* Sn3As8 (I213): ML-r2SCANh static dielectric constant κ 16.6
* GaGeTe(0001) (R-3m)/TeO3(01-12) (R-3c) heterojunction: ML-r2SCAN+rVV10 with HSE06 band edges ΔEv (GaGeTe relative to TeO3) 2.98 eV
* MgZr4Sc13CuAg (R3m): ML-r²SCAN shear modulus 33.4 GPa
* Cu2CdGeO2S2 (Fmm2, orthorhombic), Va_{O} center, at the defect's most favorable μ limit: ML-r2SCAN with HSE06 band edges (remark: further charges may be stable) formation energy (EF = Eg/2) 1.21 eV
* Zr2WO4(PO4)2 (Pbcn, orthorhombic), Tb_{Zr} center: ML-HSE (remark: further charges may be stable; 4f levels left out) E(0/-) - E_VBM 0.83 eV
* scandium gallium oxide (ScGaO3) (Pnma, orthorhombic): ML-HSE formation energy per atom -2.80 eV/atom
* CdSrLuYO6 (P21): ML-HSE formation energy per atom -2.63 eV/atom
* TiO2(112) (I41/amd) with a TaS2(0001) (P63/mmc) overlayer: ML-r2SCAN+rVV10 with HSE06 band edges (remark: this method failed a lab check) Schottky barrier to the conduction band 1.16 eV
* ThAs8O18 (Cm, monoclinic): ML-r2SCAN, quasi-harmonic to first order αV/3 at room temperature (r2SCAN) 6.0 ppm/°C
* largely disordered ScTc/Al2O3, with 7 O/nm² at the interface: ML-r²SCAN (remark: a learned potential made the glass; this method failed a lab check) metal gate effective work function 3.41 eV
* hafnium zirconium lead carbide (Hf2Zr2Pb2C3) (P-3m1, trigonal), neutral Va_{C} center, under carbon-rich conditions: ML-r²SCAN formation enthalpy 2.67 eV
* cerium vanadium cobalt oxide (CeVCo3O9) (P-1, triclinic): ML-r2SCAN+U (remark: without LO-TO splitting) ω_max(Γ) 804 cm⁻¹
* Be12Sn2O15 (P3m1), Be vacancy: ML-HSE (remark: further charges may be stable) E(+/0) - E_VBM 0.35 eV
* Rb2PtOs2 (P4122): ML-HSE estimated band-gap energy 0.00 eV
* Mo (Im-3m), dilute Cu solute: ML-r²SCAN solution energy relative to the elemental solute 1.12 eV
* Ti3C2Cl2/1L-WSe2: ML-r2SCAN+rVV10 with HSE06 band edges (remark: this method failed a lab check) Schottky barrier to the conduction band 1.14 eV
* monolayer MoSi2N4 on NbC(100): ML-r2SCAN+rVV10 with HSE06 band edges (remark: this method failed a lab check) Schottky barrier to the conduction band 0.05 eV
* CaTa4O11(10-12) (P6322) with a TbMg(110) (Pm-3m) overlayer: ML-r2SCAN+rVV10 with HSE06 band edges (remark: this method failed a lab check; 4f levels left out) Schottky barrier to the conduction band 0.58 eV
* Zn(0001) on LiF(001) (rock salt structure): ML-r2SCAN+rVV10 with HSE06 band edges Schottky barrier to the conduction band 5.94 eV
* BiB3O6 (Ibam, orthorhombic), vanadium on the bismuth site: ML-DD-RSH-CAM (remark: further charges may be stable) E(+/0) - E_VBM 1.46 eV
* HfN(100)/1L-BiOCl: ML-r2SCAN+rVV10 with HSE06 band edges (remark: this method failed a lab check) Schottky barrier to the conduction band -0.78 eV
* film of Bi2TeO6(110) (Cmce) on RbDyO2(0001) (R-3m): ML-r2SCAN+rVV10 (remark: this method failed a lab check) work of separation per unit area 0.65 J/m2
* Hf3Ta5Nb12Si8C12 (C2/m, monoclinic): ML-r2SCAN, quasi-harmonic to first order αV/3 at room temperature (r2SCAN) 5.9 ppm/°C
* largely disordered LuZr/Al2O3, with 7 O/nm² at the interface: ML-r²SCAN (remark: a learned potential made the glass; this method failed a lab check) metal gate effective work function 3.16 eV